Rough figures, taken from calculations and perturbed at random

1. polar orthorhombic HfO2, Al on Hf's site next to Zr on Hf's site: approximate HSE06 0/-1 ionization level above the VBM 0.87 eV
2. α-quartz SiO2, O vacancy: approximate HSE06 ε(0/-1) referenced to the valence band edge 7.85 eV
3. wurtzite ZnO (P63mc), Ag on the Zn sublattice next to Li occupying one Zn site: approximate HSE06 0/-1 charge-state transition energy above the VBM 0.54 eV
4. zircon, ZrSiO4, Zr vacancy beside a vacant O site: approximate HSE06 (remark: the host may rearrange around v_O–v_Zr(+3); v_O–v_Zr(+3) may not be converged; the host may rearrange around v_O–v_Zr(+2); v_O–v_Zr(+2) may not be converged) energy of the +3/+2 transition above the valence band top 0.79 eV
5. cubic Y2O3, aluminum at an yttrium site paired with a N_O substitution: approximate HSE06 +3/+2 charge-state transition energy above the VBM 2.13 eV
6. bixbyite In2O3, substitutional Mg on the In site and Zn at a site normally held by In side by side: approximate HSE06 (remark: the host may rearrange around Mg_In–Zn_In(+1)) +1/0 level, VBM-referenced 0.03 eV
7. wurtzite GaN (P63mc), In_Ga-P_N pair: approximate HSE06 ε(+2/+1) − E_V -0.36 eV
8. anatase TiO2 (I41/amd), complex of the N_O substitutional defect and the N_O substitutional defect at nearest-neighbour separation: approximate HSE06 (remark: N_O–N_O(+6) may not be converged; a level of N_O–N_O may be missing) thermodynamic +6/+4 level above the valence band 1.38 eV
9. 2H-MoS2 (P63/mmc), F on S's site next to P on S's site: approximate HSE06 thermodynamic charge transition level (0/-1) from the valence band 0.4 eV
10. monoclinic ZrO2 (P21/c), Ge on the Zr sublattice adjacent to substitutional Ta on the Zr site: approximate HSE06 +1/-1 level relative to the VBM 3.74 eV
11. germanium, Ge vacancy: approximate HSE06 -2/-3 thermodynamic level (from VBM) 0.53 eV
12. 4H-SiC, Ge on Si's site next to Mg on Si's site: approximate HSE06 thermodynamic charge transition level (0/-1) from the valence band 0.09 eV
13. zinc-blende GaAs (F-43m), Ga on As's site: approximate HSE06 transition level above valence band (+1/0) 0.18 eV
14. A-type La2O3, one O atom in an interstitial position as a nearest neighbour of the Al-on-La substitution: approximate HSE06 (remark: the host may rearrange around Al_La–O_i(+2)) transition level above valence band (+2/+1) 0.94 eV
15. HfZrO4 (Pc), nearest-neighbor pair of yttrium on the zirconium site and an yttrium atom occupying a zirconium site, an ordered alloy: approximate HSE06 (remark: the host may rearrange around Y_Zr–Y_Zr(+1)) transition level above valence band (+1/0) -0.08 eV
16. InGaZnO4 (P2/m), missing In atom beside Sn in place of one Ga atom, an ordered alloy: approximate HSE06 (remark: the host may rearrange around Sn_Ga–v_In(+1); Sn_Ga–v_In(-1) can rearrange into a lower defect; Sn_Ga–v_In can rearrange into a lower defect) location of ε(+1/-1) above the valence band edge 1.09 eV
17. zinc-blende SiGe (F-43m), nearest-neighbour configuration of the As-on-Si substitution and As substituting for Si, an ordered alloy: approximate HSE06 (remark: As_Si–As_Si(+2) can rearrange into a lower defect; As_Si–As_Si can rearrange into a lower defect) position of the +2/+1 level above the VBM 0.62 eV
18. CaF2 (Fm-3m), F vacancy in the first coordination shell of substitutional La on the Ca site: approximate HSE06 -1/-2 ionization level above the VBM 9.38 eV
19. rock-salt MgO, Sc on Mg's site next to Ti on Mg's site: approximate HSE06 transition level above valence band (+2/+1) 5.07 eV
20. zinc-blende CdTe, Cd vacancy beside an As_Te substitution: approximate HSE06 (remark: As_Te–v_Cd(+3) can rearrange into a lower defect; As_Te–v_Cd(+2) can rearrange into a lower defect; As_Te–v_Cd can rearrange into a lower defect) transition level above valence band (+3/+2) 0.44 eV
21. rhombohedral LaAlO3, nearest-neighbor pair of substitutional Sr on the La sublattice and Hf on the Al site: approximate HSE06 transition level for +2/+1 relative to the VBM 0.26 eV
22. rutile SnO2, Zn on the Sn sublattice immediately neighbouring the Ta_Sn substitutional defect: approximate HSE06 transition level above valence band (+1/0) -0.45 eV
23. diamond, nearest-neighbor pair of a tin atom occupying a carbon site and substitutional beryllium on the carbon sublattice: approximate HSE06 position of the +1/0 level above the VBM 0.19 eV
24. zircon-type HfSiO4, nearest-neighbor pair of La in place of one Hf atom and B at a Si site: approximate HSE06 (remark: the host may rearrange around B_Si–La_Hf(+1)) location of ε(+1/0) above the valence band edge 0.33 eV